Calculated results with some random noise added

cubic Y2O3 [Ia-3], Ge-on-Y substitution and the Ca-on-Y substitution on neighbouring sites by approximate HSE06 => transition level above valence band (0/-2) 3.92 eV